Estimates for ideal, clean interfaces

According to estimated r2SCAN+rVV10, B2 HoRh(110)/orthorhombic Hf3AlN(021) has an interfacial work of separation of 3.3 J m-2.
According to estimated r2SCAN+rVV10, orthorhombic ScGe(111)/scheelite-type CaZnF4(001) (remark: this method failed a lab check: work of separation) has an interfacial work of separation of 1.16 J m-2.
According to estimated r2SCAN+rVV10, tetragonal SrWO4(001)/cubic Ag2O(100) has an interfacial work of separation of 0.86 J m-2.
According to estimated r2SCAN+rVV10, the interface between Rh(111) and β-gallia-structured Al2O3(100) (remark: this method failed a lab check: a work of adhesion's change between two substrates) has an interfacial work of separation of 0.79 J m-2.
At the estimated r2SCAN+rVV10 level, hexagonal WC(10-11)/fcc Ni(100) shows an interfacial work of separation of 4.58 J m-2.
According to estimated r2SCAN+rVV10, P-3m1 HfTe2(0001) on P6322 BaAl2O4(0001) (remark: this method failed a lab check: work of separation) has an interfacial work of separation of 0.39 J m-2.
According to estimated r2SCAN+rVV10, tetragonal Ba2HfS4(001)/orthorhombic Ca2SiO4(100) has an interfacial work of separation of 0.91 J m-2.
According to estimated r2SCAN+rVV10, tetragonal VNi3(112)/tetragonal NbAs(101) has an interfacial work of separation of 3.65 J m-2.
According to estimated r2SCAN+rVV10, orthorhombic CoB(110)/cubic Ta3Al2C(110) has an interfacial work of separation of 4.88 J m-2.
At the estimated r2SCAN+rVV10 level, CsCl-type ThTe(111)/tetragonal WSi2(110) shows an interfacial work of separation of 2.73 J m-2.
At the estimated r2SCAN+rVV10 level, tetragonal Mo5Si3(101)/rhombohedral SbI3(10-11) (remark: this method failed a lab check: work of separation) shows an interfacial work of separation of 2.02 J m-2.
At the estimated r2SCAN+rVV10 level, c-BN(110)/antifluorite Na2Te(110) shows an interfacial work of separation of 0.58 J m-2.
At the estimated r2SCAN+rVV10 level, Cmcm YGe(111) on Fm-3m CaF2(110) (remark: this method failed a lab check: work of separation) shows an interfacial work of separation of 0.83 J m-2.
At the estimated r2SCAN+rVV10 level, rhombohedral BaTiO3(11-20)/perovskite GdScO3(001) shows an interfacial work of separation of 2.84 J m-2.
According to estimated r2SCAN+rVV10, fcc Ag(110)/cubic MgAl2O4(100) (remark: this method failed a lab check: work of separation) has an interfacial work of separation of 1.13 J m-2.
At the estimated r2SCAN+rVV10 level, the interface between V(110) and N-terminated Ta2N(11−21) (remark: this method has passed no lab check, and failed one on pairs that react) shows an interfacial work of separation of 4.51 J m-2.
According to estimated r2SCAN+rVV10, fcc Au(111)/L21 Co2FeAl(110) has an interfacial work of separation of 3.04 J m-2.
According to estimated r2SCAN+rVV10, tetragonal AlInP2(001) [zincblende (100)]/tetragonal Si3Ge(110) [diamond structure (100)] has an interfacial work of separation of 3.12 J m-2.
According to estimated r2SCAN+rVV10, Fm-3m Xe(100) on I-42m Cu2CdSnS4(001) has an interfacial work of separation of 0.18 J m-2.
According to estimated r2SCAN+rVV10, hexagonal Ti(0001)/rhombohedral Y6WO12(10-11) (remark: this method failed a lab check: work of separation) has an interfacial work of separation of 3.46 J m-2.
According to estimated r2SCAN+rVV10, cubic ZrN(100)/orthorhombic Ba2ZnSb2(010) (remark: this method failed a lab check: work of separation) has an interfacial work of separation of 0.86 J m-2.
According to estimated r2SCAN+rVV10, tetragonal Dy2O2Te(103)/cubic Rb2Te(110) has an interfacial work of separation of 0.4 J m-2.
According to estimated r2SCAN+rVV10, fcc Ag(110)/cubic Cs2TeCl6(110) (remark: this method failed a lab check: work of separation) has an interfacial work of separation of 0.38 J m-2.
At the estimated r2SCAN+rVV10 level, the interface between Pt(111) and La2SiO5(−101) (remark: this method failed a lab check: a work of adhesion's change between two substrates) shows an interfacial work of separation of 1.17 J m-2.